Estimates for ideal, clean interfaces

* Pm-3m PrHg(100)/R-3m RbNdSe2(10-14): estimated r²SCAN+rVV10 (remark: this method failed a lab check: work of separation) ideal work of separation 1.12 J m⁻²